Approximate values from a learned model for materials that may not exist (not calculations).

## amorphous Si0.62Al0.21Sc0.17OxNy (N/(N+O) = 0.34)
ML-DFT (r2SCAN) results
remark: a learned potential made the glass
energy of formation per atom: -2.38 eV/atom

## CuAl contact to AlGaAs2 (001)
ML-DFT (r2SCAN) results
interfacial energy γ: 1.06 J/m^2